Crystal & Functional & Remark & ΔE_f [eV per atom] \\
\hline
amorphous Si96Ta4 oxide & ML-r2SCAN & a learned potential made the glass & -2.92 \\